# Learned estimates of DFT results for real and hypothetical materials

When monolayer PbI2 on Ru(11-20) is calculated with ML-r2SCAN+rVV10 with HSE06 band edges (remark: this method failed a lab check), the n-SBH is 0.65 eV.
We ran ML-r²SCAN on ZrAlGa2B2 (space group #74) and found that its bare plasma frequency ωpl is 5.02 eV.
We ran ML-r²SCAN on a (201)-oriented surface of CuSiB6 (space group #64) and found that its VBM depth below vacuum is 4.91 eV.
When LaZn on amorphous Al2O3 with 4.5 O/nm² between them is calculated with ML-r²SCAN (remark: a learned potential made the glass), the ideal work of separation with unrelaxed surfaces is 2.92 J/m^2.